These calculated values have been blurred a little, so none is exact

ferroelectric orthorhombic HfO2, V(O)–Zr(Hf) complex; approximate HSE; transition level below conduction band (0/-1) 1.32 eV